Estimates, from a fitted model

For each compound: ML-estimated electron effective mass [m_e]; ML-estimated shear modulus [GPa]; ML-estimated volume per atom [Å³]
Ca2Sb2O5 | 1.30, 23.7, 16.8
InBr₂.₈Cl₀.₂ | 0.433, 7.7, 31
Ga₀.₁₅Al₀.₈₅Sb (P6₃mc) | 0.170, 29.8, 29
Sc0.1Cd1.45InSn0.45O4 | 0.210, 53, 12.9
Ga₅S₈Tl | 0.474, 20.9, 23
CoO₆OsSb | 1.51, 87, 10.9
ScI3 | 2.29, 9.2, 38
Zn₀.₀₄₆Cd₁.₁₀₄In₁.₇Si₀.₁₅Te₄ (Fd3̄m) | 0.133, 14.4, 34
AlO₆ScZn₃ | 0.399, 62, 11.3
Ba₂S₂Si | 0.61, 21.8, 30
Al0.9Ga0.1As (F-43m) | 0.292, 42.5, 23
SiZn₂ | 0.288, 51, 17.4
AgGa₅S₈ | 0.262, 23.4, 21
NCl₃ (trichloroamine) | 4.04, 4.41, 25
Sb2InAl | 0.070, 26.2, 31
GaInO₄Pd | 0.413, 61, 11.9
SbSe₃Tl₃ | 0.325, 6.4, 30
HgGeN2 | 0.157, 63, 13.7
CoSb₂.₉₈Se₀.₀₂ | 0.55, 62, 23
Cd₁.₄₅In₀.₉₉Sc₀.₁₁Sn₀.₄₅O₄ | 0.211, 53, 12.9
Sb₀.₅Cr₁.₅Te₃ | 0.79, 23.1, 26
Pb₀.₈₉Sn₀.₁₁Se | 0.0475, 26.3, 29
Pb₀.₉₇Eu₀.₀₃Te | 0.060, 23.2, 33
InSe₀.₉S₀.₁ | 0.134, 15.7, 28